Output of a DFT surrogate for real and hypothetical materials (not simulated directly)

We ran ML-r2SCAN meta-GGA on tetragonal AlHf5 (P4/mmm, tetragonal) and found that its C_abs/V of a small sphere in water (700–1350 nm) is 4.77 μm²/μm³. We ran ML-r²SCAN+rVV10 on Mg3Te2As2Se7 (P-1) and found that its theoretical density is 4.58 g/cm3. When Zn on Ag's site in AgZn2InS4 (I-42m) (in the growth that favours it most) is calculated with ML-r²SCAN with HSE06 band edges (remark: further charges may be stable), the formation energy in the 0 charge state with the Fermi level at the valence band maximum is 1.14 eV. We ran ML-r2SCAN meta-GGA on tetragonal RhIrCu2Zn2Zr2 (I4mm, tetragonal) and found that its density of states at the Fermi energy is 0.441 per eV per atom.